Machine-learning estimates, not calculations

## cubic LaRh2(100)/cubic MgAu(100) interface
surrogate r2SCAN+rVV10 results
work of separation: 2.51 J/m²